This document contains no calculations or measurements, only machine-learned estimates of what each named method would give. Some random noise has been added.

The pairing energy (neutral defects, energy cost of separating the pair) for a Hf_Si-V_C pair in 4H-carborundum, according to surrogate HSE, is about 2.10 eV.
The short answer is that the surrogate HSE pairing energy for neutral defects (isolated defects minus complex) for S on O's site next to interstitial Al in α-Al2O3 (R-3c) is 0.0 eV.
The entry for a W-on-Zn substitution paired with an In vacancy in InGaZnO$_4$ (indium gallium zinc oxide) (P2/m, no. 10, an ordered alloy) records the surrogate HSE E$_{bind}$ for neutral pair from neutral constituents (positive if bound) as about 5.3 eV.
The binding energy (positive if they attract) (between neutral defects) for the complex formed by a Sc-for-Cu substitution and an interstitial H atom (Sc_Cu–H_i) in cuprite (copper(I) oxide), according to surrogate HSE, is about 1.5 eV.
For Li_Ga-Sc_i in GaN, the surrogate HSE pairing energy for neutral pair from neutral constituents (isolated defects minus complex) is about 6.45 eV.
The value we adopt for the surrogate HSE binding energy (neutral defects, energy cost of separating the pair) of the Ta–F complex (Ta(Ga)–F(i)) in beta-gallium oxide (C2/m, #12) is about 4.69 eV.
For the Cu_i-Ni_i associate in 2H-MoS2, the E_bind (neutral pair from neutral constituents, positive = bound) at the surrogate HSE level of theory is 0.52 eV.
We report the surrogate HSE binding energy E_b (neutral defects, positive if bound) for the As_O–Ru_Ti pair in anatase O₂Ti (I4₁/amd, no. 141) as 1.90 eV.
Result for S on O's site next to Y on Ti's site in tetragonal SrTiO3 (I4/mcm), surrogate HSE level, binding energy (positive if they attract) (between neutral defects): 0.3 eV.
Surrogate HSE binding energy (positive if they attract) (between neutral defects) for N on P's site next to interstitial Cu in zinc-blende GaP (F-43m): 0.91 eV.
In the case of the centre in ML MoTe2 resulting from the capture of an added W atom on top of the layer by an empty Mo lattice site, the defect binding energy (pair and separate parts all uncharged, positive means bound) from surrogate HSE is 4.2 eV.
Method: surrogate HSE; property: binding energy (neutral pair from neutral constituents, positive means attraction); structure: a P dopant on an O site next to Nb in an interstitial position (P_O–Nb_i) in α-quartz GeO2 (P3121, trigonal); value: 2.9 eV.
The binding energy (positive if they attract) (between neutral defects) for a F–Nb defect pair (FO–NbY) in cubic Y2O3, according to surrogate HSE, is about -0.57 eV.
[surrogate HSE] The binding energy (positive if they attract) (between neutral defects) for a C dopant on a Ga site next to a Sc dopant on an In site in CuAu-I ordered GaInAs2 (compositionally ordered alloy) is 0.1 eV.
Note that the surrogate HSE binding energy (neutral pair from neutral constituents, energy cost of separating the pair) for Ag on Y's site next to Te on O's site in cubic Y2O3 (Ia-3) is 3.2 eV.
